These calculated values have been blurred a little, so none is exact.

Note that the approximate HSE complex binding energy for F_O^1+ + Sn_Zn^2+ ⇌ (F_O-Sn_Zn)^3+ (positive if bound) for a defect pair of a substitutional fluorine impurity at the oxygen site and a substitutional tin impurity at the zinc site in wurtzite ZnO (P63mc) is about -1.5 eV.
For a system consisting of a defect pair of a substitutional fluorine impurity at the oxygen site and a substitutional yttrium impurity at the zirconium site in monoclinic ZrO2, the approximate HSE complex binding energy for F_O^0 + Y_Zr^1- ⇌ (F_O-Y_Zr)^1- (positive if bound) is 0.32 eV.
Note on a defect pair of a substitutional nitrogen impurity at the oxygen site and a substitutional silicon impurity at the germanium site in alpha-quartz GeO2: complex binding energy for N_O^1- + Si_Ge^0 ⇌ (N_O-Si_Ge)^1- (positive if bound) with approximate PBE0 is -0.68 eV.
Estimated complex binding energy for Ag_Zn^1- + Al_Zn^1+ ⇌ (Ag_Zn-Al_Zn)^0 (positive if bound) for Ag on Zn's site next to Al on Zn's site in zinc-blende ZnS (F-43m) (approximate HSE): 0.77 eV.
Q: What is the approximate r²SCAN complex binding energy for C_O^1- + Y_Al^0 ⇌ (C_O-Y_Al)^1- (positive if bound) for a defect pair of a substitutional carbon impurity at the oxygen site and a substitutional yttrium impurity at the aluminum site in alpha-Al2O3 (R-3c)? A: about -0.1 eV.
For reference, the approximate r²SCAN complex binding energy for Ag_Zn^1- + V_Zn^2- ⇌ (Ag_Zn-V_Zn)^3- (positive if bound) for a defect pair of a substitutional silver impurity at the zinc site and the zinc vacancy in zincite (ZnO) is about -0.92 eV.
Question: For a defect pair of a substitutional cadmium impurity at the gallium site and a substitutional silicon impurity at the gallium site in zincblende GaP, what is the complex binding energy for E_F at midgap (positive if bound) in approximate HSE? Answer: about 0.5 eV.
Entry for F on O's site next to La on Hf's site in HfSiO4 (I41/amd): approximate PBE0 complex binding energy for F_O^1+ + La_Hf^1- ⇌ (F_O-La_Hf)^0 (positive if bound) = 0.46 eV.
In approximate HSE, the complex binding energy for E_F at midgap (positive if bound) associated with a defect pair of a substitutional aluminum impurity at the zirconium site and a substitutional yttrium impurity at the zirconium site in m-ZrO2 is about -0.5 eV.
Going by approximate PBE0, the complex binding energy for Y_Al^0 + Zn_Al^0 ⇌ (Y_Al-Zn_Al)^0 (positive if bound) for a defect pair of a substitutional yttrium impurity at the aluminum site and a substitutional zinc impurity at the aluminum site in wurtzite AlN should be 0.34 eV.
The complex binding energy for Mg_Zr^2- + Mg_Zr^2- ⇌ (Mg_Zr-Mg_Zr)^4- (positive if bound) obtained with approximate r²SCAN for a defect pair of a substitutional magnesium impurity at the zirconium site and a substitutional magnesium impurity at the zirconium site in monoclinic ZrO2 (P21/c) is -0.8 eV.
For reference, the approximate HSE complex binding energy for E_F at the VBM (positive if bound) for a defect pair of the nitrogen vacancy and the hydrogen interstitial in β-Si3N4 is about -1.13 eV.
